Estimated by a model fitted to DFT

Within ML-estimated HSE06, Ca on Hf's site next to Mn on Hf's site in ferroelectric orthorhombic HfO2 is found to have a binding energy of the complex formed via Ca_Hf(0) + Mn_Hf(+1) → Ca_Hf–Mn_Hf(+1) of 0.62 eV.
Within surrogate HSE06, iodine at a nitrogen site next to titanium substituting for gallium in wurtzite GaN is found to have a binding energy of the neutral pair of 0.73 eV.
Sc at a site normally held by Si directly beside the H_i defect in 4H-SiC was studied in ML-estimated HSE06, where its complex binding energy, Sc_Si(-1) + H_i(-1) → Sc_Si–H_i(-2) equals -0.02 eV.